## LuVO4 (I4_1/amd, tetragonal), magnesium incorporated on the lutetium sublattice
ML-HSE06 results
remark: further charges may be stable
acceptor ionization energy (0/-): 0.7 eV

## GaP (P6_3mc, hexagonal), silver incorporated on the gallium sublattice
ML-DD-RSH-CAM results
remark: further charges may be stable
acceptor ionization energy (0/-): 0.3 eV

## Ge3TeSe2 (P3m1, trigonal), nitrogen incorporated on the selenium sublattice
ML-r2SCAN+rVV10 with HSE06 band edges results
remark: further charges may be stable
acceptor ionization energy (0/-): 0.0 eV

## BaZrO3 (C2/c, monoclinic), potassium incorporated on the barium sublattice
ML-DD-RSH-CAM results
remark: further charges may be stable
acceptor ionization energy (0/-): 1.7 eV

## CdGa4As4Se (R3m, rhombohedral), arsenic on the selenium site
ML-DD-RSH-CAM results
remark: further charges may be stable
acceptor ionization energy (0/-): 0.2 eV

## RaSr4Au2O8 (I4/mmm), N on O's site
ML-DD-RSH-CAM results
remark: further charges may be stable
acceptor ionization energy (0/-): 3.3 eV

## Sn2GeO5 (P21/m), N on O's site
ML-DD-RSH-CAM results
remark: further charges may be stable
acceptor ionization energy (0/-): 1.5 eV

## BaCaTe4 (P4/nbm), Br on Te's site
ML-HSE06 results
remark: further charges may be stable
acceptor ionization energy (0/-): 0.1 eV

## CsK2Ho(PO4)2 (P-3m1, trigonal), zirconium incorporated on the holmium sublattice
ML-r2SCAN with HSE06 band edges results
remark: further charges may be stable; 4f levels left out
acceptor ionization energy (0/-): 6.4 eV

## Cu2ZnGeSe2S2 (Pmn2_1, orthorhombic), manganese incorporated on the germanium sublattice
ML-HSE06 results
remark: further charges may be stable
acceptor ionization energy (0/-): 0.4 eV

## K6Na3GaSb4 (P6_3/mmc, hexagonal), nickel incorporated on the gallium sublattice
ML-HSE06 results
remark: further charges may be stable
acceptor ionization energy (0/-): 0.7 eV

## TlAgTeF6 (P3, trigonal), fluorine vacancy
ML-HSE06 results
remark: further charges may be stable
acceptor ionization energy (0/-): 2.8 eV